Within ML-r²SCAN, LiSc₃SiSe₇ in P6₃, No. 173 is found to have an electron density of states mass of 1.94 m_e.
Within ML-r²SCAN, Gd₅MgNbRuO₁₃ in C2, No. 5 is found to have an electron density of states mass of 11.6 m_e.